A machine-learned model estimated all of the following values to approximate the stated functional; they are not calculations or measurements. Some random noise has been added.

We consider the nearest-neighbour configuration of interstitial Au and interstitial Zr in SiGe, ordered as zinc blende (the real alloy is random), for which the estimated HSE06 pair binding strength (energy by which the neutral pair lies below its separate neutral constituents) is about 1.5 eV.
If estimated HSE06 is used for SiGe (F-43m) with Cr on the Si sublattice sitting right next to substitutional Cu on the Ge site (remark: all defects neutral), the resulting pair binding energy is 0.7 eV.
Density functional theory with estimated r2SCAN puts the interfacial segregation energy for the Hf3Si2/Ge(111) heterointerface hosting a single Sc interstitial (remark: an idealized interface) at -3.1 eV.
Estimated HSE06 puts the defect-defect binding energy for Bi at a site normally held by F paired with the Au_i defect at nearest-neighbour distance in CaF2 (remark: all defects neutral) at 1.7 eV.
Based on estimated HSE06, the binding energy (drop in energy from two distant neutral defects to one neutral pair) for the nearest-neighbour pair of one Ru atom in place of a host Si atom and Sb on a host lattice site in silicon is estimated at 1.10 eV.
With exchange and correlation described by estimated HSE06, the binding energy (separated minus paired, all defects neutral) for the first-neighbour pair formed by an interstitial S atom and one Co atom in an interstitial position in InP is about 1.1 eV.
Entry for the Pt_i defect at the interface of Si(111) with an overlayer of Re (remark: an idealized interface): estimated r2SCAN solute segregation energy (energy with the dopant at its preferred interface site less that with it in the semiconductor) = -3.4 eV.
Question: For a substitutional Hf atom and the Al_i defect side by side in Ge (Fd-3m), what is the pair binding energy (energy of the isolated neutral defects minus that of the neutral pair) in estimated HSE06? Answer: about 2.8 eV.
With exchange and correlation described by estimated r2SCAN+rVV10, the relaxed film-substrate work of separation for an interface holding F at an areal density of 13.6 nm^-2 between In(101) and rock salt-type ZrC(001) (remark: this method has passed no lab check, and failed one on pairs that react) is about 1.2 J/m2.
The estimated r2SCAN segregation energy (minimum dopant energy over interface sites minus its energy within the semiconductor) for the Li (bcc)/Si(001) heterointerface hosting an extra Al atom between lattice sites (remark: an idealized interface) is about -2.3 eV.
For ZrN(001) (rock salt structure) coated with Ag(111), with H at 0.60 monolayer coverage at the boundary (remark: not checked against measurements), estimated r2SCAN gives the film-substrate work of separation (including relaxation, with the impurity remaining on the surface where it is more stable) as 1.1 J/m2.
Note on Sr(111) bonded to TaN-ended Ta2N(-12-11) (ε-Fe2N structure) with 4.9 atoms of B per square nanometre in between (remark: this method has passed no lab check, and failed one on pairs that react): work of separation (relaxed separated slabs minus the joined interface, per unit area, with the impurity on its preferred side) with estimated r2SCAN+rVV10 is 2.4 J/m2.
